# Properties predicted by machine learning (not calculations)

1. monoclinic HfS<sub>3</sub>(001) covered by cubic Nb<sub>3</sub>Pt(100): ML-r²SCAN+rVV10 with HSE06 band edges (remark: this method failed a lab check) n-type barrier height 0.08 eV
2. cubic ZnS(110) covered by hexagonal SrAg<sub>5</sub>(10-10): ML-r²SCAN+rVV10 with HSE06 band edges (remark: this method failed a lab check) n-type barrier height 1.35 eV